Machine-learning estimates, not calculations

surrogate r2SCAN+rVV10 predicts that Pm-3m LaCd(100) on Fm-3m KI(100) (remark: this method failed a lab check: work of separation) has a work of separation of 0.37 J/m².

surrogate r2SCAN+rVV10 predicts that body-centered cubic Li (110) deposited on HfO2 (001) (Pbca) (remark: this method failed a lab check: work of separation) has a work of separation of 1.82 J/m².